KGdTe$_{2}$ (#166) | ML-r2SCAN+rVV10 | energy difference from the first conduction band to the next with the same spin: 0.22 eV
Eu$_{2}$(SiN$_{2}$)Br$_{2}$ (#12) | ML-DFT (r2SCAN) | energy difference from the first conduction band to the next with the same spin: 0.49 eV
Rb$_{2}$SrMnBr$_{6}$ (#149) | ML-r2SCAN+U+rVV10 | energy difference from the first conduction band to the next with the same spin: 0.05 eV
C$_{8}$H$_{7}$FeN$_{3}$OS$_{2}$ (#2) | ML-r2SCAN+rVV10 | energy difference from the first conduction band to the next with the same spin: 0.08 eV